A fitted model's guesses for possibly hypothetical materials (not first-principles results).

amorphous SiCaBON (37.2 at.% Si, 1.2 at.% Ca, 1.2 at.% B, 26.6 at.% O and 33.8 at.% N) was studied in ML-r2SCAN with HSE06's shift (remark: a learned potential made the glass; this method failed a lab check), where its predicted band gap energy by the Tauc method equals 5.0 eV.